Estimated by a model fitted to DFT

wurtzite ZnO, complex of a tantalum substitutional on zinc and a native zinc interstitial by ML-predicted HSE06 → binding energy of the complex for Ta_Zn^+ + Zn_i^2+ -> (Ta_Zn–Zn_i)^3+ (isolated defects minus complex) -0.79 eV
InGaZnO4 (indium gallium zinc oxide) (P2/m), complex of a hafnium substitutional on zinc and a lithium substitutional on indium, alloy in an ordered configuration by ML-estimated HSE06 → binding energy of the complex for Fermi level at the valence band maximum (isolated defects minus complex) 0 eV
β-Ga2O3 (C2/m), complex of a boron substitutional on gallium and a native gallium interstitial by estimated HSE06 → binding energy of the complex for neutral pair from neutral constituents (isolated defects minus complex) 1.97 eV
3C-SiC (F-43m), P on Si's site next to interstitial Fe by estimated HSE06 → binding energy of the complex for P_Si^+ + Fe_i^0 -> (P_Si–Fe_i)^+ (isolated defects minus complex) 0.05 eV
HfO2 (Pca21), Sc on Hf's site next to interstitial Na by ML-predicted HSE06 → binding energy of the complex for Sc_Hf^- + Na_i^+ -> (Sc_Hf–Na_i)^0 (isolated defects minus complex) 0.45 eV
bixbyite In2O3 (Ia-3), complex of a scandium substitutional on indium and a native oxygen interstitial by ML-HSE06 → binding energy of the complex for Sc_In^0 + O_i^+ -> (Sc_In–O_i)^+ (isolated defects minus complex) 0.54 eV
c-Si, complex of aluminum at a substitutional site and a manganese interstitial defect by surrogate HSE06 → binding energy of the complex for Fermi level in the middle of the gap (isolated defects minus complex) 1.04 eV
sapphire (Al2O3), complex of an aluminum antisite on the oxygen site and a calcium substitutional on aluminum by ML-predicted HSE06 → binding energy of the complex for Al_O^5+ + Ca_Al^0 -> (Al_O–Ca_Al)^5+ (isolated defects minus complex) 3.47 eV
monoclinic ZrO2 (P21/c), Ta on Zr's site next to interstitial Co by ML-estimated HSE06 → binding energy of the complex for Fermi level in the middle of the gap (isolated defects minus complex) -0.18 eV
wurtzite GaN (P63mc), Al on Ga's site next to interstitial O by estimated HSE06 → binding energy of the complex for neutral pair from neutral constituents (isolated defects minus complex) 0.31 eV
cubic GaAs, complex of a tellurium substitutional on arsenic and a potassium interstitial defect by ML-estimated HSE06 → binding energy of the complex for Te_As^+ + K_i^+ -> (Te_As–K_i)^2+ (isolated defects minus complex) -0.33 eV
O4 Si1 Zr1 (I41/amd), complex of a bromine substitutional on oxygen and a copper substitutional on silicon by surrogate HSE06 → binding energy of the complex for Br_O^+ + Cu_Si^0 -> (Br_O–Cu_Si)^+ (isolated defects minus complex) 1.61 eV
HfZrO4 (hafnium zirconium oxide) (Pc), complex of a calcium substitutional on hafnium and a magnesium substitutional on hafnium, alloy in an ordered configuration by ML-predicted HSE06 → binding energy of the complex for Fermi level in the middle of the gap (isolated defects minus complex) -0.54 eV
beta-Si3N4 (P63/m), complex of a titanium substitutional on silicon and a carbon interstitial defect by estimated HSE06 → binding energy of the complex for Fermi level at the conduction band minimum (isolated defects minus complex) -0.57 eV
α-quartz SiO2 (P3221), vacancy of Si next to interstitial H by ML-estimated HSE06 → binding energy of the complex for V_Si^2- + H_i^- -> (V_Si–H_i)^3- (isolated defects minus complex) 4.68 eV
zinc-blende InP (F-43m), complex of an arsenic substitutional on phosphorus and a zinc substitutional on indium by ML-predicted HSE06 → binding energy of the complex for As_P^0 + Zn_In^- -> (As_P–Zn_In)^- (isolated defects minus complex) 0.06 eV